Formula & Method & Remark & Vth shift [V] \\
\hline
amorphous SiO2/HfO2 with an oxide layer of 75% Mg and 25% Tb & ML-DFT (r2SCAN) & a learned potential made the glass; this method failed a lab check; the HfO2 is largely crystalline & -0.364 \\
amorphous SiO2/HfO2 with a mixed-oxide dipole layer (75% Bi, 25% Li) & ML-DFT (r2SCAN) & a learned potential made the glass; this method failed a lab check; the HfO2 is largely crystalline & -0.865 \\
amorphous SiO2/HfO2 with an oxide layer of 50% In and 50% Y & ML-DFT (r2SCAN) & a learned potential made the glass; this method failed a lab check; the HfO2 is largely crystalline & -0.263 \\
amorphous SiO2/HfO2 with an oxide layer of 75% Gd and 25% Sr & ML-DFT (r2SCAN) & a learned potential made the glass; this method failed a lab check; the HfO2 is largely crystalline & -0.671 \\
amorphous SiO2/HfO2 with a mixed-oxide dipole layer (75% Lu, 25% B) & ML-DFT (r2SCAN) & a learned potential made the glass; this method failed a lab check; the HfO2 is largely crystalline & -0.204 \\
amorphous SiO2/HfO2 with a mixed-oxide dipole layer (75% In, 25% Yb) & ML-DFT (r2SCAN) & a learned potential made the glass; this method failed a lab check; the HfO2 is largely crystalline & -0.156 \\
amorphous SiO2/HfO2 with a mixed-oxide dipole layer (75% Po, 25% Zr) & ML-DFT (r2SCAN) & a learned potential made the glass; this method failed a lab check; the HfO2 is largely crystalline & -0.782 \\
amorphous SiO2/HfO2 with a mixed-oxide dipole layer (75% Pr, 25% B) & ML-DFT (r2SCAN) & a learned potential made the glass; this method failed a lab check; the HfO2 is largely crystalline & -0.509 \\